Estimated by a model fitted to DFT

- wurtzite GaN, nearest-neighbor pair of tantalum substituting for gallium and arsenic replacing a gallium atom: estimated HSE06 (remark: shallow levels aren't counted) +2/+1 transition level relative to the CBM (downward) 0.8 eV
- GaAs (space group F-43m), F on As moving with a neighbouring V_As, q = +3, zinc-blende: surrogate HSE06 migration barrier 2.28 eV
- monoclinic HfO2, first-neighbour pair formed by one S atom in place of a host O atom and Fe substituting for Hf: ML-HSE06 (remark: shallow levels aren't counted) E_C − ε(+1/-1) 3.32 eV
- cubic diamond (C), P on the C sublattice adjacent to an extra Cu atom between lattice sites: ML-estimated HSE06 (remark: shallow levels aren't counted) +2/+1 transition level relative to the CBM (downward) 3.34 eV
- m-ZrO2, nearest-neighbor pair of interstitial cobalt and selenium on the oxygen site: surrogate HSE06 binding energy (positive if they attract) (Se_O(+2) + Co_i(+2) → Se_O–Co_i(+4)) -0.4 eV
- β-Ga2O3 (space group C2/m), Cu_Ga-S_O pair: ML-HSE06 (remark: shallow levels aren't counted) energy of the +5/+4 transition above the valence band top 0.75 eV
- 4H-carborundum, defect pair of Si-site Ti and Si-site vanadium: ML-predicted DFT-HSE06 (remark: shallow levels aren't counted) (0/+) level relative to the valence band maximum 1.06 eV
- α-Al2O3 (space group R-3c), Hf-on-Al substitution as a nearest neighbour of the Li_i defect: ML-HSE06 (remark: shallow levels aren't counted) -1/-2 ionization level above the VBM 7.91 eV
- quartz-type GeO2, As_Ge substitutional defect immediately neighbouring the Ca_Ge substitutional defect: ML-estimated HSE06 binding energy (positive if they attract) (As_Ge(+1) + Ca_Ge(-1) → As_Ge–Ca_Ge(0)) 1.41 eV
- rutile TiO2, Lu on the Ti sublattice and Na on the Ti sublattice on neighbouring sites: surrogate HSE06 binding energy (positive if they attract) (between neutral defects) 0.61 eV
- ZnTe (space group F-43m), Y occupying one Zn site as a nearest neighbour of Ta substituting for Zn: ML-estimated HSE06 (remark: shallow levels aren't counted) +2/+1 level, VBM-referenced 1.4 eV
- rock-salt MgO, Mg_O-Mn_i pair: ML-predicted HSE06 binding energy (positive if they attract) (Mg_O(-1) + Mn_i(0) → Mg_O–Mn_i(-1)) 2.23 eV